# Values estimated by a neural network for possibly hypothetical materials (not simulated directly)

compound & method & remark & electron injection barrier [eV] \\
\hline
amorphous Al0.6Dy0.4O1.5 on Si3Ge & ML-r2SCAN with hybrid band edges & a learned potential made the glass; this method failed a lab check; 4f levels left out & 2.01 \\
GaN covered by a-Al$_{0.9}$Sc$_{0.1}$O$_{0.6}$N$_{0.6}$ & ML-r2SCAN with hybrid band edges & a learned potential made the glass; this method failed a lab check & 1.58 \\
4H-SiC covered by a-Y$_{0.9}$Mg$_{0.1}$O$_{1.45}$ & ML-r2SCAN with hybrid band edges & a learned potential made the glass; this method failed a lab check & -0.10 \\
4H-SiC covered by a-Al$_{0.8}$P$_{0.2}$O$_{1.7}$ & ML-r2SCAN with hybrid band edges & a learned potential made the glass; this method failed a lab check & 1.73 \\